junction between Zn<sub>0.375</sub>Cd<sub>0.625</sub>S<sub>0.0625</sub>Se<sub>0.9375</sub> and In<sub>0.25</sub>Al<sub>0.75</sub>As<sub>0.8125</sub>Sb<sub>0.1875</sub>, pseudomorphic on InP(001) / ML-HSE06 + SOC (remark: this method failed a lab check) / conduction band lineup (In<sub>0.25</sub>Al<sub>0.75</sub>As<sub>0.8125</sub>Sb<sub>0.1875</sub> measured from Zn<sub>0.375</sub>Cd<sub>0.625</sub>S<sub>0.0625</sub>Se<sub>0.9375</sub>) 0.81 eV
In0.8125Ga0.1875As/In0.9375Ga0.0625As on InP(001) / ML-HSE06 + SOC (remark: this method failed a lab check) / conduction band lineup (In<sub>0.9375</sub>Ga<sub>0.0625</sub>As measured from In<sub>0.8125</sub>Ga<sub>0.1875</sub>As) -0.04 eV
junction between In<sub>0.5625</sub>Al<sub>0.25</sub>Ga<sub>0.1875</sub>As and ZnSe, pseudomorphic on InP(110) / ML-HSE06 + SOC (remark: this method failed a lab check) / conduction band lineup (ZnSe measured from In<sub>0.5625</sub>Al<sub>0.25</sub>Ga<sub>0.1875</sub>As) 0.11 eV
junction between GaSb<sub>0.4375</sub>As<sub>0.5625</sub> and AlSb<sub>0.3125</sub>P<sub>0.6875</sub>, pseudomorphic on In<sub>0.75</sub>Ga<sub>0.25</sub>P(001) / ML-HSE06 + SOC (remark: this method failed a lab check) / conduction band lineup (AlP<sub>0.6875</sub>Sb<sub>0.3125</sub> measured from GaAs<sub>0.5625</sub>Sb<sub>0.4375</sub>) -0.12 eV
junction between Si<sub>0.53125</sub>Ge<sub>0.40625</sub>Sn<sub>0.0625</sub> and Ge<sub>0.84375</sub>Si<sub>0.15625</sub>, pseudomorphic on Si(110) / ML-HSE06 + SOC (remark: this method failed a lab check) / conduction band lineup (Si<sub>0.15625</sub>Ge<sub>0.84375</sub> measured from Si<sub>0.53125</sub>Ge<sub>0.40625</sub>Sn<sub>0.0625</sub>) 0.16 eV
junction between CdSe<sub>0.5</sub>S<sub>0.5</sub> and InP<sub>0.5</sub>As<sub>0.5</sub>, pseudomorphic on GaSb(001) / ML-HSE06 + SOC (remark: this method failed a lab check) / conduction band lineup (InAs<sub>0.5</sub>P<sub>0.5</sub> measured from CdS<sub>0.5</sub>Se<sub>0.5</sub>) -0.12 eV
junction between In<sub>0.5</sub>Al<sub>0.0625</sub>Ga<sub>0.4375</sub>As and In<sub>0.4375</sub>Al<sub>0.0625</sub>Ga<sub>0.5</sub>As, pseudomorphic on InP(001) / ML-HSE06 + SOC (remark: this method failed a lab check) / conduction band lineup (In<sub>0.4375</sub>Al<sub>0.0625</sub>Ga<sub>0.5</sub>As measured from In<sub>0.5</sub>Al<sub>0.0625</sub>Ga<sub>0.4375</sub>As) 0.02 eV
junction between In<sub>0.1875</sub>Ga<sub>0.8125</sub>As<sub>0.6875</sub>Sb<sub>0.3125</sub> and In<sub>0.6875</sub>Al<sub>0.25</sub>Ga<sub>0.0625</sub>As<sub>0.9375</sub>P<sub>0.0625</sub>, pseudomorphic on In<sub>0.3125</sub>Ga<sub>0.6875</sub>As(001) / ML-HSE06 + SOC (remark: this method failed a lab check) / conduction band lineup (In<sub>0.6875</sub>Al<sub>0.25</sub>Ga<sub>0.0625</sub>As<sub>0.9375</sub>P<sub>0.0625</sub> measured from In<sub>0.1875</sub>Ga<sub>0.8125</sub>As<sub>0.6875</sub>Sb<sub>0.3125</sub>) -0.08 eV
junction between MgTe<sub>0.6875</sub>S<sub>0.3125</sub> and AlSb, pseudomorphic on In<sub>0.27</sub>Ga<sub>0.73</sub>As(001) / ML-HSE06 + SOC (remark: this method failed a lab check) / conduction band lineup (AlSb measured from MgS<sub>0.3125</sub>Te<sub>0.6875</sub>) -0.14 eV
junction between In<sub>0.375</sub>Ga<sub>0.625</sub>As<sub>0.8125</sub>P<sub>0.1875</sub> and Ga<sub>0.5625</sub>Al<sub>0.4375</sub>As, pseudomorphic on AlAs(110) / ML-HSE06 + SOC (remark: this method failed a lab check) / conduction band lineup (Al<sub>0.4375</sub>Ga<sub>0.5625</sub>As measured from In<sub>0.375</sub>Ga<sub>0.625</sub>As<sub>0.8125</sub>P<sub>0.1875</sub>) 0.53 eV
In0.125Al0.4375Ga0.4375N/Al0.3125Ga0.6875N on In0.08Ga0.92N(0001) / ML-HSE06 + SOC (remark: this method failed a lab check) / conduction band lineup (Al<sub>0.3125</sub>Ga<sub>0.6875</sub>N measured from In<sub>0.125</sub>Al<sub>0.4375</sub>Ga<sub>0.4375</sub>N) 0.20 eV
junction between Al<sub>0.8125</sub>Ga<sub>0.1875</sub>As<sub>0.75</sub>P<sub>0.25</sub> and AlP, pseudomorphic on Al<sub>0.125</sub>Ga<sub>0.875</sub>P(001) / ML-HSE06 + SOC (remark: this method failed a lab check) / conduction band lineup (AlP measured from Al<sub>0.8125</sub>Ga<sub>0.1875</sub>As<sub>0.75</sub>P<sub>0.25</sub>) -0.17 eV
junction between MgS<sub>0.125</sub>Se<sub>0.5625</sub>Te<sub>0.3125</sub> and Zn<sub>0.125</sub>Cd<sub>0.875</sub>S<sub>0.625</sub>Se<sub>0.375</sub>, pseudomorphic on InP(110) / ML-HSE06 + SOC (remark: this method failed a lab check) / conduction band lineup (Zn<sub>0.125</sub>Cd<sub>0.875</sub>S<sub>0.625</sub>Se<sub>0.375</sub> measured from MgS<sub>0.125</sub>Se<sub>0.5625</sub>Te<sub>0.3125</sub>) -1.23 eV
junction between InAs and In<sub>0.3125</sub>Ga<sub>0.6875</sub>As<sub>0.25</sub>Sb<sub>0.75</sub>, pseudomorphic on In<sub>0.3125</sub>Ga<sub>0.6875</sub>Sb(001) / ML-HSE06 + SOC (remark: this method failed a lab check) / conduction band lineup (In<sub>0.3125</sub>Ga<sub>0.6875</sub>As<sub>0.25</sub>Sb<sub>0.75</sub> measured from InAs) 0.46 eV
junction between AlSb<sub>0.9375</sub>P<sub>0.0625</sub> and Al<sub>0.625</sub>In<sub>0.375</sub>Sb, pseudomorphic on InAs(001) / ML-HSE06 + SOC (remark: this method failed a lab check) / conduction band lineup (In<sub>0.375</sub>Al<sub>0.625</sub>Sb measured from AlP<sub>0.0625</sub>Sb<sub>0.9375</sub>) 0.03 eV
Ge/GaP0.6875Sb0.3125 on Si0.53125Ge0.46875(110) / ML-HSE06 + SOC (remark: this method failed a lab check) / conduction band lineup (GaP<sub>0.6875</sub>Sb<sub>0.3125</sub> measured from Ge) 0.16 eV
GaAs0.4375Sb0.5625/In0.4375Ga0.5625As0.75P0.25 on InP(001) / ML-HSE06 + SOC (remark: this method failed a lab check) / conduction band lineup (In<sub>0.4375</sub>Ga<sub>0.5625</sub>As<sub>0.75</sub>P<sub>0.25</sub> measured from GaAs<sub>0.4375</sub>Sb<sub>0.5625</sub>) -0.35 eV
junction between InAs and In<sub>0.375</sub>Al<sub>0.625</sub>As<sub>0.875</sub>Sb<sub>0.125</sub>, pseudomorphic on InP(001) / ML-HSE06 + SOC (remark: this method failed a lab check) / conduction band lineup (In<sub>0.375</sub>Al<sub>0.625</sub>As<sub>0.875</sub>Sb<sub>0.125</sub> measured from InAs) 0.84 eV
junction between Ga<sub>0.375</sub>In<sub>0.625</sub>As and Al<sub>0.625</sub>In<sub>0.375</sub>As, pseudomorphic on In<sub>0.5</sub>Al<sub>0.5</sub>As(001) / ML-HSE06 + SOC (remark: this method failed a lab check) / conduction band lineup (In<sub>0.375</sub>Al<sub>0.625</sub>As measured from In<sub>0.625</sub>Ga<sub>0.375</sub>As) 0.78 eV
junction between In<sub>0.375</sub>Ga<sub>0.625</sub>As<sub>0.5625</sub>Sb<sub>0.4375</sub> and Hg<sub>0.25</sub>Zn<sub>0.5</sub>Mg<sub>0.25</sub>S, pseudomorphic on GaAs<sub>0.125</sub>Sb<sub>0.875</sub>(001) / ML-HSE06 + SOC (remark: this method failed a lab check) / conduction band lineup (Hg<sub>0.25</sub>Zn<sub>0.5</sub>Mg<sub>0.25</sub>S measured from In<sub>0.375</sub>Ga<sub>0.625</sub>As<sub>0.5625</sub>Sb<sub>0.4375</sub>) 0.07 eV
junction between GaAs and In<sub>0.1875</sub>Ga<sub>0.8125</sub>As<sub>0.3125</sub>P<sub>0.6875</sub>, pseudomorphic on GaAs(001) / ML-HSE06 + SOC (remark: this method failed a lab check) / conduction band lineup (In<sub>0.1875</sub>Ga<sub>0.8125</sub>As<sub>0.3125</sub>P<sub>0.6875</sub> measured from GaAs) 0.20 eV
junction between In<sub>0.0625</sub>Ga<sub>0.9375</sub>As<sub>0.6875</sub>Sb<sub>0.3125</sub> and In<sub>0.1875</sub>Al<sub>0.8125</sub>As<sub>0.875</sub>Sb<sub>0.125</sub>, pseudomorphic on InP(001) / ML-HSE06 + SOC (remark: this method failed a lab check) / conduction band lineup (In<sub>0.1875</sub>Al<sub>0.8125</sub>As<sub>0.875</sub>Sb<sub>0.125</sub> measured from In<sub>0.0625</sub>Ga<sub>0.9375</sub>As<sub>0.6875</sub>Sb<sub>0.3125</sub>) 0.52 eV
junction between CdSe and InSb<sub>0.0625</sub>As<sub>0.9375</sub>, pseudomorphic on InP(001) / ML-HSE06 + SOC (remark: this method failed a lab check) / conduction band lineup (InAs<sub>0.9375</sub>Sb<sub>0.0625</sub> measured from CdSe) -0.16 eV
junction between In<sub>0.4375</sub>Ga<sub>0.5625</sub>As<sub>0.3125</sub>P<sub>0.6875</sub> and In<sub>0.125</sub>Al<sub>0.875</sub>As<sub>0.625</sub>Sb<sub>0.375</sub>, pseudomorphic on InP(001) / ML-HSE06 + SOC (remark: this method failed a lab check) / conduction band lineup (In<sub>0.125</sub>Al<sub>0.875</sub>As<sub>0.625</sub>Sb<sub>0.375</sub> measured from In<sub>0.4375</sub>Ga<sub>0.5625</sub>As<sub>0.3125</sub>P<sub>0.6875</sub>) 0.57 eV
ZnSe0.875Te0.125/Cd0.8125Mg0.1875Se on InP(001) / ML-HSE06 + SOC (remark: this method failed a lab check) / conduction band lineup (Cd<sub>0.8125</sub>Mg<sub>0.1875</sub>Se measured from ZnSe<sub>0.875</sub>Te<sub>0.125</sub>) -0.54 eV
In0.0625Al0.9375N/Al0.4375Ga0.5625N on Al0.4375Ga0.5625N(0001) / ML-HSE06 + SOC (remark: this method failed a lab check) / conduction band lineup (Al<sub>0.4375</sub>Ga<sub>0.5625</sub>N measured from In<sub>0.0625</sub>Al<sub>0.9375</sub>N) -0.47 eV
junction between Ga<sub>0.125</sub>Al<sub>0.875</sub>As and Ga<sub>0.6875</sub>In<sub>0.3125</sub>As, pseudomorphic on InP(001) / ML-HSE06 + SOC (remark: this method failed a lab check) / conduction band lineup (In<sub>0.3125</sub>Ga<sub>0.6875</sub>As measured from Al<sub>0.875</sub>Ga<sub>0.125</sub>As) -0.62 eV
junction between In<sub>0.125</sub>Al<sub>0.875</sub>As<sub>0.375</sub>P<sub>0.625</sub> and In<sub>0.4375</sub>Ga<sub>0.5625</sub>As<sub>0.0625</sub>P<sub>0.9375</sub>, pseudomorphic on GaAs(001) / ML-HSE06 + SOC (remark: this method failed a lab check) / conduction band lineup (In<sub>0.4375</sub>Ga<sub>0.5625</sub>As<sub>0.0625</sub>P<sub>0.9375</sub> measured from In<sub>0.125</sub>Al<sub>0.875</sub>As<sub>0.375</sub>P<sub>0.625</sub>) 0.20 eV
In0.3125Ga0.6875As0.5625Sb0.4375/In0.4375Al0.5625N0.625P0.375 on Al0.9375Ga0.0625As(001) / ML-HSE06 + SOC (remark: this method failed a lab check) / conduction band lineup (In<sub>0.4375</sub>Al<sub>0.5625</sub>N<sub>0.625</sub>P<sub>0.375</sub> measured from In<sub>0.3125</sub>Ga<sub>0.6875</sub>As<sub>0.5625</sub>Sb<sub>0.4375</sub>) 0.19 eV
junction between GaSb<sub>0.8125</sub>As<sub>0.1875</sub> and Al<sub>0.375</sub>In<sub>0.625</sub>P, pseudomorphic on InP(001) / ML-HSE06 + SOC (remark: this method failed a lab check) / conduction band lineup (In<sub>0.625</sub>Al<sub>0.375</sub>P measured from GaAs<sub>0.1875</sub>Sb<sub>0.8125</sub>) 0.08 eV
junction between Ga<sub>0.3125</sub>In<sub>0.6875</sub>As and In<sub>0.75</sub>Al<sub>0.125</sub>Ga<sub>0.125</sub>As<sub>0.3125</sub>P<sub>0.6875</sub>, pseudomorphic on In<sub>0.25</sub>Ga<sub>0.75</sub>As(001) / ML-HSE06 + SOC (remark: this method failed a lab check) / conduction band lineup (In<sub>0.75</sub>Al<sub>0.125</sub>Ga<sub>0.125</sub>As<sub>0.3125</sub>P<sub>0.6875</sub> measured from In<sub>0.6875</sub>Ga<sub>0.3125</sub>As) 0.44 eV
junction between Ge<sub>0.71875</sub>Si<sub>0.28125</sub> and MgSe<sub>0.1875</sub>S<sub>0.8125</sub>, pseudomorphic on Ge(110) / ML-HSE06 + SOC (remark: this method failed a lab check) / conduction band lineup (MgS<sub>0.8125</sub>Se<sub>0.1875</sub> measured from Si<sub>0.28125</sub>Ge<sub>0.71875</sub>) 0.44 eV